- ScPtO2 (P63/mmc, no. 194): ML-DFT (r2SCAN) phonon-limited resistivity at 300 K 11.3 μΩ cm
- LaGe2 (I41/amd, no. 141): ML-DFT (r2SCAN) phonon-limited resistivity at 300 K 42.7 μΩ cm
- ReY3C4 (Immm, no. 71): ML-DFT (r2SCAN) phonon-limited resistivity at 300 K 47 μΩ cm
- Sc3P6Pd21RuW (I4/mmm, no. 139): ML-DFT (PBEsol) phonon-limited resistivity at 300 K 42.1 μΩ cm
- Ni2Ir3La (P6/mmm, no. 191): ML-DFT (r2SCAN) phonon-limited resistivity at 300 K 35.0 μΩ cm
- Ga4W2Ge (P4/mbm, no. 127): ML-DFT (r2SCAN) phonon-limited resistivity at 300 K 49 μΩ cm
- Ru6MoFe10V2Zr3 (C2/m, no. 12): ML-DFT (r2SCAN) phonon-limited resistivity at 300 K 63 μΩ cm
- BiSn5Pd6 (P4/mmm, no. 123): ML-DFT (r2SCAN) phonon-limited resistivity at 300 K 20.1 μΩ cm
- Zr2Si (I4/mcm, no. 140): ML-DFT (r2SCAN) phonon-limited resistivity at 300 K 22.0 μΩ cm
- Pt2CaNa2 (C2/m, no. 12): ML-DFT (r2SCAN) phonon-limited resistivity at 300 K 18.0 μΩ cm
- AgCoGa2 (Cccm, no. 66): ML-DFT (PBEsol) phonon-limited resistivity at 300 K 20.4 μΩ cm
- Cu3RhLa2 (Fmmm, no. 69): ML-DFT (r2SCAN) phonon-limited resistivity at 300 K 38.3 μΩ cm
- Hf15MgBe2As18 (C2/m): ML-DFT (r2SCAN) phonon-limited resistivity at 300 K 43.4 μΩ cm
- Ba3B2 (P63/mcm): ML-DFT (r2SCAN) phonon-limited resistivity at 300 K 83 μΩ cm
- TiGa2 (Cmmm): ML-DFT (r2SCAN) phonon-limited resistivity at 300 K 18.5 μΩ cm
- Ta3VS6 (P6322): ML-DFT (r2SCAN) phonon-limited resistivity at 300 K 70 μΩ cm
- Pt4Co2Fe4Ga3Ca2 (Cmce, no. 64): ML-DFT (r2SCAN) phonon-limited resistivity at 300 K 38.7 μΩ cm
- SnAg8Ga2Zn (Amm2, no. 38): ML-DFT (r2SCAN) phonon-limited resistivity at 300 K 12.4 μΩ cm
- TiIrZr3 (Cmcm, no. 63): ML-DFT (PBEsol) phonon-limited resistivity at 300 K 77 μΩ cm
- AuPdNi (P4/nmm, no. 129): ML-DFT (r2SCAN) phonon-limited resistivity at 300 K 5.4 μΩ cm
- NiW3 (P21/m, no. 11): ML-DFT (r2SCAN) phonon-limited resistivity at 300 K 20.9 μΩ cm
- Gd3AlIn2Pt3 (Imm2): ML-DFT (r2SCAN) phonon-limited resistivity at 300 K 52 μΩ cm
- Sc4Te3 (R-3m): ML-DFT (r2SCAN) phonon-limited resistivity at 300 K 88 μΩ cm
- NiWB2 (P63/mmc, no. 194): ML-PBEsol + spin-orbit coupling phonon-limited resistivity at 300 K 21.5 μΩ cm